ML-r²SCAN gives SrCuSn4 (space group P2_1/m) an elastic constant (C13) of 38 GPa.

ML-r²SCAN gives Li6MgGa7Rh4 (space group I4/mcm) an elastic constant (C13) of 61 GPa.

ML-r²SCAN predicts that Ni2Pd9Bi (space group P4/mmm) has an elastic constant (C13) of 140 GPa.

ML-r²SCAN gives ScMnSi (space group P4/nmm) an elastic constant (C13) of 47 GPa.

ML-r²SCAN gives SrNi (space group P6_3/mmc) an elastic constant (C13) of 11 GPa.

ML-r²SCAN gives Er2ZrRh5B2 (space group P4/mbm) an elastic constant (C13) of 138 GPa.

ML-r2SCAN+U gives CuIrO3 (space group P-1) an elastic constant (C13) of 120 GPa.

ML-r²SCAN gives La3Ni2Ge4 (space group C2/m) an elastic constant (C13) of 52 GPa.